These calculated values have been blurred a little, so none is exact.

With the approximate r2SCAN+rVV10 with HSE06 band edges functional, the valence band step from K2MgH4 to Bi2Te3 for rhombohedral Bi2Te3(0001) grown on tetragonal K2MgH4(001) works out to about 0.37 eV.
Applied to BiBrTe/MoSi2N4 bilayer, approximate r2SCAN+rVV10 with HSE06 band edges gives the conduction band step from MoSi2N4 to BiBrTe as about -0.86 eV.
For Hf on In's site next to interstitial O in bixbyite In2O3 (Ia-3), the transition level (1+/1-) above Ev expected from approximate PBE0 is about 2.53 eV.
The approximate hybrid DFT (HSE06) functional places the Eb (positive if bound) for neutral defects for a gallium–aluminum defect pair (Ga_i–Al_Ga) in beta-Ga2O3 at about -0.20 eV.
The approximate DFT (r2SCAN) value of the grain boundary segregation free energy for Ti with Cd in solid solution (900 K) is about -0.28 eV.
The short answer is that the approximate DFT (r2SCAN) double acceptor level (1-/2-) above Ev for a hafnium–hafnium defect pair (Hf_Y–Hf_Y) in cubic O3Y2 (#206) (remark: at or just beyond a band edge in HSE06) is 4.6 eV.
For a system consisting of a zinc–magnesium defect pair (Zn_Al–Mg_Al) in wurtzite AlN, the approximate DFT (r2SCAN) donor level (1+/0) above Ev is about 0.2 eV.
Based on approximate hybrid DFT (HSE06), the migration barrier for 3D percolation for Si migration by the vacancy mechanism in TiO2 (P42/mnm, rutile, on Ti's site, paired with a vacancy of Ti, charge -4) is estimated at 1.13 eV.
The approximate hybrid DFT (HSE06) data give the Eb (positive if bound) for (B_Si-P_Si) (q = 0) from B_Si (q = -1) + P_Si (q = +1) for a phosphorus–boron defect pair (P_Si–B_Si) in 4H-CSi (#186) as 0.46 eV.
If approximate PBE0 is used for Ga on Hf's site next to Sr on Hf's site in HfZrO4 (Pc, an ordered alloy), the resulting Eb (positive if bound) for (Ga_Hf-Sr_Hf) (q = -3) from Ga_Hf (q = -1) + Sr_Hf (q = -2) is -0.10 eV.
Approximate DFT (r2SCAN) predicts the band offset shift (In0.5Al0.5P − In0.5Ga0.5P) for Fe in place of Al, Ga or In at the interface of In0.5Al0.5P on In0.5Ga0.5P(001) (1.55×10¹⁴ per cm²) to be 0.0 eV.
Density functional theory with approximate DFT (r2SCAN) puts the grain boundary segregation free energy for Ru with Si in solid solution (400 K) at -0.5 eV.
The value we adopt for the approximate hybrid DFT (HSE06) donor level (1+/0) below Ec of a hydrogen–nitrogen defect pair (H_i–N_C) in C (#227) is 4.84 eV.
With the approximate DFT (r2SCAN) functional, the max. ETS over solute jumps for gold-vacancy-assisted migration of gold-site silicon in fcc Au works out to 0.12 eV.
